Machine-learning estimates, not calculations

According to ML-estimated r2SCAN+rVV10, Pd7Se2 (001) on top of ZrOS (110) (remark: this method failed a lab check: work of separation) has a W_sep of 1.49 J/m².